Machine-learning estimates, not calculations

ML-predicted r2SCAN predicts that mobile interstitial O in the -2 charge state in zinc-blende GaP has a migration enthalpy of 1.79 eV.

surrogate r2SCAN gives Sb in interstitial configuration, q = +5 in LiTaO3 (rhombohedral) a hopping barrier for long-range diffusion of 3.56 eV.

surrogate HSE06 gives the 0 state of diffusing Ti interstitials in SiC in P63mc (4H) a kinetic barrier to long-range diffusion of 2.67 eV.

surrogate HSE06 predicts that arsenic hopping via vacancies in Al2O3 in R-3c (corundum, on O's site, paired with a vacancy of O, charge +1) has a diffusion barrier of 3.07 eV.

surrogate r2SCAN predicts that mobile interstitial B [+3] in β-Si3N4 has a hopping barrier for long-range diffusion of 0.74 eV.

ML-predicted HSE06 gives Br_i with charge -1 in SiO2 in P3221 (α-quartz) a long-range migration barrier of 0.3 eV.

estimated r2SCAN gives migration of interstitial Al in ZrSiO4 in I41/amd (zircon-type, charge +1) a long-range migration barrier of 1.21 eV.

surrogate r2SCAN predicts that Mn atom at an interstitial site in charge state 0 in zinc-blende ZnTe has a kinetic barrier to long-range diffusion of 0.44 eV.